InMoSbO6 (P42nm) by ML-r²SCAN -> R (below Eg) 0.171
Ba2Zn(OH)6 (P21/c) by ML-HSE06 -> R (below Eg) 0.0678
Sr3Sn2S7 (Pbam) by ML-HSE06 -> R (below Eg) 0.173
Tm2SiO4 (Pnma) by ML-r2SCAN+U and HSE06 -> R (below Eg) 0.109